# Properties predicted by machine learning for possibly hypothetical materials (not first-principles results)

[ML-r2SCAN+rVV10] Rb2GdYTe4 in P-3m1: hole effective mass = 0.62 m_e
[ML-r2SCAN+U] bismuth nickel manganese oxide in R-3: hole effective mass = 1.57 m_e
[ML-r²SCAN] (NH4)2LiAlF6 in Fm-3m: hole effective mass = 8.4 m_e
[ML-r2SCAN+rVV10] Fr3Cs2AgSb2 in P21/c: hole effective mass = 2.14 m_e
[ML-r²SCAN] Cs2Rb2Na2Lu2P2S11 in P3m1: hole effective mass = 2.06 m_e
[ML-r²SCAN] BaPdIO6 in C2: hole effective mass = 14.8 m_e
[ML-r2SCAN+rVV10] K12LiCa3SnBr21 in I-42m: hole effective mass = 9.2 m_e
[ML-r2SCAN+rVV10] Al5BiP4 in Cmc21: hole effective mass = 0.62 m_e
[ML-r²SCAN] Rb3CeF7 in Cm: hole effective mass = 21.6 m_e
[ML-r2SCAN+rVV10] C12H10N2S2 in P21: hole effective mass = 5.7 m_e
[ML-r2SCAN+rVV10] lead diiodate in P21: hole effective mass = 3.13 m_e
[ML-r2SCAN+rVV10] Li3RhCl6 in P3: hole effective mass = 7.1 m_e